Values estimated by a neural network for real and hypothetical materials:

According to ML-r2SCAN + spin-orbit coupling, K2MgF2I2 [I4/mmm, no. 139] has a valence spin splitting coefficient α of 0.0000 eV Å.
At the ML-r2SCAN + spin-orbit coupling level, the cadmium platinum oxide Cd2PtO4 [Pbam, no. 55] shows a valence spin splitting coefficient α of 0.0000 eV Å.
At the ML-r2SCAN + spin-orbit coupling level, Tl2Na2SiO4 [P-1] shows a valence spin splitting coefficient α of 0.0000 eV Å.
According to ML-r2SCAN + spin-orbit coupling, Na3HSe [Pm-3m] has a valence spin splitting coefficient α of 0.0000 eV Å.